Estimated by a model fitted to DFT

Fm-3m ScSe(100) covered by Fm-3m NbC(100) by estimated r2SCAN+rVV10 => interface separation energy 1.1 J m-2
Fm-3m NbC(100) on Fm-3m NaF(100) by estimated r2SCAN+rVV10 (remark: this method failed a lab check: work of separation) => interface separation energy 1 J m-2
Pca2_1 HfO2(110) covered by Pm-3m CoGa(110) by estimated r2SCAN+rVV10 (remark: this method failed a lab check: work of separation) => interface separation energy 1.5 J m-2
Cmcm VB(010) covered by I4/mcm V5Si3(100) by estimated r2SCAN+rVV10 => interface separation energy 5 J m-2